{"compound": "LaSi3", "space_group": "Fm-3m", "system": "La and Si on each other's sites, charge: 0", "method": "ML-DFT (r2SCAN)", "antisite pair formation energy (nearby sites) [eV]": 3.25}
{"compound": "amorphous Sn20.8Ta10.7O68.5", "method": "ML-DFT (r2SCAN)", "remark": "a learned potential made the glass", "zero-frequency dielectric constant": 15.7}
{"compound": "MgLa on ZnO(000-1)", "method": "ML-DFT (r2SCAN)", "interfacial energy per unit area (γ_int) [J/m^2]": -6.97}
{"compound": "IrSi deposited on CdS (10-10)", "method": "ML-DFT (r2SCAN)", "interfacial energy per unit area (γ_int) [J/m^2]": 1.55}
{"compound": "film of ThGe (100) on CeO2 (111)", "method": "ML-r²SCAN+rVV10 with HSE06 band edges", "remark": "this method failed a lab check", "electron Schottky barrier [eV]": 0.75}
{"compound": "amorphous Si28.7Al3.1Ca1.7B1O65.4", "method": "ML-r²SCAN with HSE06's shift", "remark": "a learned potential made the glass; this method failed a lab check", "estimated Tauc bandgap Eg [eV]": 7.32}
{"compound": "cubic GaN (110) on Cu2ZnSnS4 (001)", "method": "ML-r²SCAN+rVV10 with HSE06 band edges", "valence band offset (film relative to the substrate) [eV]": -1.00}
{"compound": "SnSb2Te4", "space_group": "R-3m", "system": "tellurium vacancy hopping, ion charge: -2, path: the easiest", "method": "ML-HSE06 on a learned potential's paths", "migration barrier [eV]": 0.96}